Wherever a method is named below, the value is a machine-learned estimate of what it would give, not a calculation or measurement. Some random noise has been added.

Going by ML-HSE06, the binding energy (positive if they attract) (between neutral defects) for a W–Co defect pair (Wᵢ–Coᵢ) in c-BN should be 2.9 eV.
Estimated binding energy for neutral pair from neutral constituents (> 0 is attractive) for Na_{i}-Ta_{i} in tetragonal TiSrO3 (ML-HSE06): about 0.41 eV.
For the neutral-state binding energy of a complex of substitutional Ru on the Te site and one Ru atom adsorbed on the sheet at nearest-neighbour separation in MoTe2 monolayer, ML-HSE06 yields 1.20 eV.
As for H on C's site next to Sr on C's site in C (Fd-3m), the binding energy (positive if they attract) (between neutral defects) with ML-HSE06 comes out at 7.4 eV.
Going by ML-HSE06, the complex binding energy for neutral defects (positive means attraction) for the boron-gold pair (B_i–Au_i) in diamond (carbon) should be 3.0 eV.
Method: ML-HSE06; property: binding energy (> 0 is attractive) for neutral pair from neutral constituents; structure: the Sc_Si-Cd_Si associate in β-trisilicon tetranitride; value: -0.05 eV.
For WSe2 monolayer with La at a site normally held by W sitting right next to P occupying one W site, the neutral binding energy (referenced to the two isolated neutral defects, positive if pairing is favoured) at the ML-HSE06 level of theory is about 1.3 eV.
System: a S–Ta defect pair (S<sub>i</sub>–Ta<sub>i</sub>) in α-SnO (P4/nmm, no. 129); functional: ML-HSE06; binding energy (positive = bound) for neutral pair from neutral constituents: 0.1 eV.
